Estimates from a network trained on simulations for real and hypothetical materials (not first-principles results):

stack of two ZrNbTe$_4$ monolayers by ML-r2SCAN+rVV10 (remark: this method failed a lab check) → ideal work of separation 0.364 J m⁻²